Estimates, from a fitted model

For each compound: ML-estimated thermal conductivity [W/(m K)]; ML-estimated enthalpy of formation from the elements [eV/atom]; ML-estimated characteristic Debye temperature [K]; ML-estimated CTE [×10⁻⁶ K⁻¹]; ML-estimated volume per atom [Å³ per atom]
SiBeP2 [I-42d, No. 122]: 61 -0.50 660 4.3 16.52
titanium manganese phosphide (Ti4MnP2): 7.9 -1.0 520 10.8 14.43
lanthanum dysprosium aluminum oxide (La3Dy4AlO12): 1.87 -3.8 420 9.1 14.54
chromium tin telluride (CrSnTe3): 1.20 -0.31 180 12.7 28.8
hafnium manganese antimonide (HfMnSb): 9.2 -0.51 280 11.5 19.37
cesium praseodymium fluoride (CsPrF4): 1.64 -3.9 250 20.3 18.45
B1.7Mo5As1.3 [I4/mcm, No. 140]: 18.5 -0.30 440 7.6 13.17
GdP2Rh2: 15.2 -1.2 340 11.5 15.72
Sr3Ga8P14: 3.23 -0.65 360 10.0 21.4
YMg3 [Fm-3m]: 44.8 -0.15 360 18.9 24.4
Cu3NbS3.73Se0.27: 3.28 -0.71 290 11.5 20.4
thallium nickel sulfide (TlNi2S3): 3.77 -0.42 210 16.2 18.83
Sr0.92Ni4Sb9.9Si2.1: 10.0 -0.30 270 13.1 22.0
Sm2Ge2O7: 2.56 -2.9 440 6.7 13.20
zirconium titanium cobalt antimonide (Zr0.8Ti0.2CoSb): 11.6 -0.76 390 8.6 18.27
ErFe4As2 [P42/mnm]: 5.1 -0.48 310 12.8 14.54